Crystal & Theory & Remark & Result \\
\hline
InGaAs (In fraction 0.3125)/GaPSb (Sb fraction 0.5) heterostructure (substrate: In$_{0.25}$Al$_{0.75}$As(001)) & ML-HSE06 with spin–orbit coupling & this method failed a lab check & band offset CBM(GaP$_{0.5}$Sb$_{0.5}$) − CBM(In$_{0.3125}$Ga$_{0.6875}$As) 0.75 eV \\
MgSSe (Se fraction 0.125)/GaAs heterostructure (substrate: In$_{0.0625}$Ga$_{0.9375}$As(001)) & ML-HSE06 with spin–orbit coupling & this method failed a lab check & band offset CBM(GaAs) − CBM(MgS$_{0.875}$Se$_{0.125}$) -0.54 eV \\
Al$_{0.3125}$Ga$_{0.6875}$As$_{0.8125}$P$_{0.1875}$/InGaP (In fraction 0.6875) heterostructure (substrate: GaAs(001)) & ML-HSE06 with spin–orbit coupling & this method failed a lab check & band offset CBM(In$_{0.6875}$Ga$_{0.3125}$P) − CBM(Al$_{0.3125}$Ga$_{0.6875}$As$_{0.8125}$P$_{0.1875}$) -0.35 eV \\
Ge/GaAs0.1875P0.8125 on Ge(110) & ML-HSE06 with spin–orbit coupling & this method failed a lab check & band offset CBM(GaAs$_{0.1875}$P$_{0.8125}$) − CBM(Ge) 0.18 eV \\
GaAsSb (Sb fraction 0.625)/GaAsSb (Sb fraction 0.125) heterostructure (substrate: InP(001)) & ML-HSE06 with spin–orbit coupling & this method failed a lab check & band offset CBM(GaAs$_{0.875}$Sb$_{0.125}$) − CBM(GaAs$_{0.375}$Sb$_{0.625}$) -0.33 eV \\
Zn$_{0.625}$Mg$_{0.375}$S$_{0.125}$Se$_{0.875}$/GaAs heterostructure (substrate: In$_{0.0625}$Al$_{0.9375}$P(001)) & ML-HSE06 with spin–orbit coupling & this method failed a lab check & band offset CBM(GaAs) − CBM(Zn$_{0.625}$Mg$_{0.375}$S$_{0.125}$Se$_{0.875}$) 0.00 eV \\
HgMgTe (Hg fraction 0.375)/Hg$_{0.375}$Mg$_{0.625}$S$_{0.4375}$Te$_{0.5625}$ heterostructure (substrate: InSb(001)) & ML-HSE06 with spin–orbit coupling & this method failed a lab check & band offset CBM(Hg$_{0.375}$Mg$_{0.625}$S$_{0.4375}$Te$_{0.5625}$) − CBM(Hg$_{0.375}$Mg$_{0.625}$Te) -0.29 eV \\
InAsP (P fraction 0.0625)/InAlAs (In fraction 0.6875) heterostructure (substrate: InAs(001)) & ML-HSE06 with spin–orbit coupling & this method failed a lab check & band offset CBM(In$_{0.6875}$Al$_{0.3125}$As) − CBM(InAs$_{0.9375}$P$_{0.0625}$) 0.37 eV \\
In$_{0.0625}$Ga$_{0.9375}$As$_{0.75}$Sb$_{0.25}$/InP heterostructure (substrate: InP(001)) & ML-HSE06 with spin–orbit coupling & this method failed a lab check & band offset CBM(InP) − CBM(In$_{0.0625}$Ga$_{0.9375}$As$_{0.75}$Sb$_{0.25}$) 0.08 eV \\
In$_{0.25}$Ga$_{0.75}$As$_{0.75}$Sb$_{0.25}$/ZnMgSe (Zn fraction 0.1875) heterostructure (substrate: InP(001)) & ML-HSE06 with spin–orbit coupling & this method failed a lab check & band offset CBM(Zn$_{0.1875}$Mg$_{0.8125}$Se) − CBM(In$_{0.25}$Ga$_{0.75}$As$_{0.75}$Sb$_{0.25}$) 0.73 eV \\
AlGaSb (Al fraction 0.9375)/InGaAs (In fraction 0.6875) heterostructure (substrate: GaSb(001)) & ML-HSE06 with spin–orbit coupling & this method failed a lab check & band offset CBM(In$_{0.6875}$Ga$_{0.3125}$As) − CBM(Al$_{0.9375}$Ga$_{0.0625}$Sb) -1.38 eV \\
GeSn (Sn fraction 0.03125)/In$_{0.25}$Al$_{0.5625}$Ga$_{0.1875}$As heterostructure (substrate: AlP$_{0.875}$Sb$_{0.125}$(110)) & ML-HSE06 with spin–orbit coupling & this method failed a lab check & band offset CBM(In$_{0.25}$Al$_{0.5625}$Ga$_{0.1875}$As) − CBM(Ge$_{0.96875}$Sn$_{0.03125}$) 0.08 eV \\
AlGaAs (Al fraction 0.1875)/In$_{0.4375}$Ga$_{0.5625}$As$_{0.3125}$P$_{0.6875}$ heterostructure (substrate: GaAs(001)) & ML-HSE06 with spin–orbit coupling & this method failed a lab check & band offset CBM(In$_{0.4375}$Ga$_{0.5625}$As$_{0.3125}$P$_{0.6875}$) − CBM(Al$_{0.1875}$Ga$_{0.8125}$As) -0.10 eV \\
Hg0.125Mg0.875S/Zn0.75Mg0.25S0.25Se0.75 on GaAs(110) & ML-HSE06 with spin–orbit coupling & this method failed a lab check & band offset CBM(Zn$_{0.75}$Mg$_{0.25}$S$_{0.25}$Se$_{0.75}$) − CBM(Hg$_{0.125}$Mg$_{0.875}$S) 0.10 eV \\
Zn0.4375Cd0.5625Se/In0.4375Al0.5625As on GaSb(001) & ML-HSE06 with spin–orbit coupling & this method failed a lab check & band offset CBM(In$_{0.4375}$Al$_{0.5625}$As) − CBM(Zn$_{0.4375}$Cd$_{0.5625}$Se) 0.28 eV \\
GaAs$_{0.625}$P$_{0.1875}$Sb$_{0.1875}$/ZnSe heterostructure (substrate: AlAs$_{0.75}$P$_{0.25}$(001)) & ML-HSE06 with spin–orbit coupling & this method failed a lab check & band offset CBM(ZnSe) − CBM(GaAs$_{0.625}$P$_{0.1875}$Sb$_{0.1875}$) -0.05 eV \\
SiGe (Ge fraction 0.375)/Al$_{0.9375}$Ga$_{0.0625}$As$_{0.25}$P$_{0.75}$ heterostructure (substrate: GaAs(001)) & ML-HSE06 with spin–orbit coupling & this method failed a lab check & band offset CBM(Al$_{0.9375}$Ga$_{0.0625}$As$_{0.25}$P$_{0.75}$) − CBM(Si$_{0.625}$Ge$_{0.375}$) 0.04 eV \\
In$_{0.4375}$Al$_{0.3125}$Ga$_{0.25}$As/CdTe heterostructure (substrate: GaAs$_{0.5}$Sb$_{0.5}$(001)) & ML-HSE06 with spin–orbit coupling & this method failed a lab check & band offset CBM(CdTe) − CBM(In$_{0.4375}$Al$_{0.3125}$Ga$_{0.25}$As) 0.32 eV \\
InGaAs (In fraction 0.875)/In$_{0.9375}$Ga$_{0.0625}$As$_{0.1875}$P$_{0.8125}$ heterostructure (substrate: In$_{0.5}$Al$_{0.5}$As(001)) & ML-HSE06 with spin–orbit coupling & this method failed a lab check & band offset CBM(In$_{0.9375}$Ga$_{0.0625}$As$_{0.1875}$P$_{0.8125}$) − CBM(In$_{0.875}$Ga$_{0.125}$As) 0.38 eV \\
Mg0.3125Zn0.6875O/Al0.875Ga0.125N on GaN(10−10) & ML-HSE06 with spin–orbit coupling & this method failed a lab check & band offset CBM(Al$_{0.875}$Ga$_{0.125}$N) − CBM(Mg$_{0.3125}$Zn$_{0.6875}$O) 0.95 eV \\
In$_{0.25}$Ga$_{0.75}$As$_{0.875}$Sb$_{0.125}$/MgS heterostructure (substrate: In$_{0.3125}$Ga$_{0.6875}$Sb(110)) & ML-HSE06 with spin–orbit coupling & this method failed a lab check & band offset CBM(MgS) − CBM(In$_{0.25}$Ga$_{0.75}$As$_{0.875}$Sb$_{0.125}$) 1.19 eV \\
In$_{0.375}$Ga$_{0.625}$As$_{0.4375}$Sb$_{0.5625}$/In$_{0.1875}$Ga$_{0.8125}$As$_{0.5}$Sb$_{0.5}$ heterostructure (substrate: InP(001)) & ML-HSE06 with spin–orbit coupling & this method failed a lab check & band offset CBM(In$_{0.1875}$Ga$_{0.8125}$As$_{0.5}$Sb$_{0.5}$) − CBM(In$_{0.375}$Ga$_{0.625}$As$_{0.4375}$Sb$_{0.5625}$) 0.03 eV \\
SiGe (Ge fraction 0.3125)/In$_{0.0625}$Ga$_{0.9375}$P$_{0.6875}$Sb$_{0.3125}$ heterostructure (substrate: Si(001)) & ML-HSE06 with spin–orbit coupling & this method failed a lab check & band offset CBM(In$_{0.0625}$Ga$_{0.9375}$P$_{0.6875}$Sb$_{0.3125}$) − CBM(Si$_{0.6875}$Ge$_{0.3125}$) 0.33 eV \\
ZnCdSe (Zn fraction 0.375)/InP heterostructure (substrate: In$_{0.75}$Al$_{0.25}$As(001)) & ML-HSE06 with spin–orbit coupling & this method failed a lab check & band offset CBM(InP) − CBM(Zn$_{0.375}$Cd$_{0.625}$Se) 0.07 eV \\